Neural-network predictions (not simulated directly)

With ML-r2SCAN+rVV10 with HSE06 band edges, we obtain for the hafnium ditelluride/1L tin selenide junction (remark: this method failed a lab check) a Schottky barrier Φn of 1.44 eV. Calculations on CdIn2Cl6 (R3, no. 146) with ML-r2SCAN+rVV10 yield an effective mass of holes of 2.07 m0. Calculations on Sn15B32Te2Se15(114) surface (I-4, no. 82) (from the bulk band edges) with ML-HSE06 yield a valence band maximum below the vacuum level of 5.08 eV. Calculations on Pm-3n Nb3Ge(100) on Fm-3m BaF2(111) with ML-r2SCAN+rVV10 with HSE06 band edges (remark: this method failed a lab check) yield a Schottky barrier Φn of 2.18 eV.